# Predictions of a model fitted to DFT for known or invented materials

At the ML-r²SCAN level, Co3VHf2 (C2/m) shows an enthalpy of formation of -0.23 eV/atom. According to ML-r²SCAN, Rh16PbMo15(001) (Cmm2) has a surface formation energy of 2.13 J/m^2. At the ML-r²SCAN level, Cu6RhFe5 (Immm) shows a plasma energy of 4.99 eV. According to ML-HSE06 with spin-orbit coupling where it matters, over all directions, Al3YCaO7 (P2_1) has an electron band mass of 0.47 m0. At the ML-r2SCAN with HSE06's shift level, amorphous La2O3-doped Ta2O5 (10 mol% La2O3) (remark: a learned potential made the glass; this method failed a lab check) shows an estimated Tauc optical gap of 4.70 eV. At the ML-r²SCAN level, an AuCu3 contact on 6H-SiC(000-1) shows a γ_int of 1.64 J/m^2. At the ML-r2SCAN+D3 level, a-Se71Si15S14 (remark: a learned potential made the glass) shows a per-atom formation energy of -0.14 eV/atom. According to ML-r²SCAN, TiNbAlO6(100) (Cmmm) has a VBM depth below vacuum of 7.70 eV. According to ML-r²SCAN, V2AuAgS4 (P-3m1) has an estimated band gap E_g of 0.04 eV. According to ML-r²SCAN, Rh3IrFe2Ti6 (C2) has a bulk modulus B of 184 GPa. According to ML-r²SCAN, Y3GdO6 (P-1) has a low-frequency dielectric constant of 14.0. At the ML-r²SCAN level, RbScS2O8 (P-3m1) (at 300 K) shows a κ_L (isotopically pure) of 1.31 W/(m·K). At the ML-HSE06 level, TlPaNa2S4 (Cmmm) shows an estimated band gap E_g of 1.91 eV. At the ML-r2SCAN with HSE06 band edges level, Fe3Si on AlGaN2(000-1) (remark: this method failed a lab check) shows an n-type SBH of 1.54 eV. At the ML-r2SCAN+rVV10 with HSE06 band edges level, monolayer WSi2N4 on PdTe2 (remark: this method failed a lab check) shows an n-type SBH of 1.73 eV. According to ML-r2SCAN+rVV10, the Ca2N/monolayer antimonene contact has a work of adhesion W_adh for rigid separation of 1.77 J/m^2.